Surrogate-model predictions

We ran estimated r2SCAN+rVV10 on tetragonal Pd<sub>4</sub>S(100)/orthorhombic perovskite NaMgF<sub>3</sub>(101) (remark: this method failed a lab check: work of separation) and found that its W<sub>sep</sub> is 0.7 J/m^2.

When body-centered cubic Li(111)/cubic TiC(100) is calculated with estimated r2SCAN+rVV10, the W<sub>sep</sub> is 1.8 J/m^2.

When hexagonal Be(0001)/cubic CaF<sub>2</sub>(110) is calculated with estimated r2SCAN+rVV10 (remark: this method failed a lab check: work of separation), the W<sub>sep</sub> is 0.5 J/m^2.

We ran estimated r2SCAN+rVV10 on orthorhombic Ag₂BaSnSe₄ (001) on cubic antiperovskite K₃OI (100) and found that its W<sub>sep</sub> is 0.8 J/m^2.